According to ML-r²SCAN+rVV10, the (0001) surface plane of rhombohedral Li2SnCl6 (R-3) has an ionization energy of 8.36 eV.
At the ML-r²SCAN+rVV10 level, Ru(0001) on MoSi-ended Mo5Si3(110) (W5Si3 structure) (remark: this method failed a lab check) shows a separation work of 5.03 J m⁻².
According to ML-r²SCAN with HSE06's shift, a-GaTeSe (atomic ratio Ga:Te:Se = 5:85:10) (remark: a learned potential made the glass; this method failed a lab check) has an estimated Tauc optical gap of 0.53 eV.
According to ML-r²SCAN+rVV10, a-Zr–Si–O (28.3 at.% Zr, 5 at.% Si and 66.7 at.% O) (remark: a learned potential made the glass) has a ΔE_form of -3.55 eV per atom.
According to ML-r²SCAN with HSE06 band edges, C on the N site in monoclinic phosphorus(V) nitride (C2/c) (remark: further charges may be stable) has an E(+/0) - E_VBM of 0.02 eV.
According to ML-r²SCAN+rVV10, orthorhombic Ag2GeTeS2 (Cmc21) has a formation energy of -0.18 eV per atom.
According to ML-GGA-PBEsol, orthorhombic Ru2Si (Cmc21) has a bulk elastic modulus of 280 GPa.
According to ML-r²SCAN, the (20-21) surface plane of hexagonal In3Zr6N4 (P63/mmc) has a surface energy γ of 1.55 J m⁻².
According to ML-r²SCAN, the Co_P–P_Co double antisite in tetragonal BaCoZnP (P4/nmm) (charge: 0) has a formation energy of a close antisite pair of 2.94 eV.
At the ML-r²SCAN with HSE06's shift level, amorphous Si76La14Co7Al3 oxynitride with 56% N (remark: a learned potential made the glass; this method failed a lab check) shows an estimated Tauc optical gap of 4.25 eV.
According to ML-r²SCAN, ScGa3 (P63/mmc) has a ρ(300 K) of 16.8 μΩ-cm.
At the ML-r²SCAN level, the O-terminated diamond(111)–LaIr5 interface shows an interfacial energy of -2.73 J m⁻².